Neural-network predictions for known or invented materials

(120)-oriented YRhWO6 surface (space group Pna21, No. 33) by ML-r2SCAN meta-GGA => surface energy 1.46 J/m2
(001)-oriented NbSn2 surface (space group I4/mmm, No. 139) by ML-r2SCAN meta-GGA => meta-GGA (r2SCAN) adsorption energy for *C 3.17 eV
InAsSe3 (space group Fdd2, No. 43) by ML-r2SCAN meta-GGA => clamped-ion permittivity ε_∞ computed with the r2SCAN functional 9.2
Rb2(AsF6)Br (space group C2/m, No. 12) by ML-HSE06 hybrid DFT => predicted band gap 4.76 eV
Ta18.5Hf11.8O69.7 glass by ML-r2SCAN+rVV10 (remark: a learned potential made the glass) => density (d) 8.28 g/cc
CuAg6Au5 (space group Immm) by ML-r2SCAN meta-GGA => plasma frequency 8.04 eV
Al2UO6 (space group P321), temperature: 300 by ML-r2SCAN meta-GGA => lattice contribution to the thermal conductivity at 300 K (directional average, single isotope per element, r2SCAN + BTE) 7.3 W/m·K
Sr3Ag4Si4 (space group Immm, No. 71), neutral strontium-site vacancy, Sr-rich by ML-r2SCAN meta-GGA => E_f 3.53 eV
Bi3KSi2 (space group P-3m1), neutral Si vacancy, Si-rich by ML-r2SCAN meta-GGA => E_f 0.64 eV
Re(0001) on GaN(10−10) (wurtzite structure) by ML-r2SCAN+rVV10 with HSE06 band edges => Φ_Bn 1.24 eV
NaGe3SbTe5 (space group Cm, No. 8) by ML-HSE06 hybrid DFT => predicted band gap 0.83 eV
KAuPSe2S (space group C2/m) by ML-r2SCAN+rVV10 => m_e* 0.36 mₑ